According to ML-HSE, C1 Ge2 S1 Y2 in R3m has an estimated electronic band gap of 0.00 eV.